Values estimated by a neural network for real and hypothetical materials (not calculations):

As2 Ba1 Ge2 Mg6 (#139), temperature: 300 by ML-r2SCAN meta-GGA => mean lattice thermal conductivity with one isotope of each element at 300 K by the Boltzmann equation in r2SCAN 2.55 W/(m K)